Estimates for ideal, clean interfaces

ML-predicted r2SCAN+rVV10 gives P6/mmm NbB2(0001) on P63/mmc Ru(10-11) a work of separation (WoS) of 5.93 J m-2.